# ML estimates for real and hypothetical materials

Formula	Functional	Remark	CBO (second layer − the first layer) [eV]
β-Al0.5In0.5GaO3/β-Al0.5Ga1.5O3 on β-Al0.25Ga1.75O3(−201)	an ML model of a dielectric-dependent hybrid + SOC	this method failed a lab check	0.3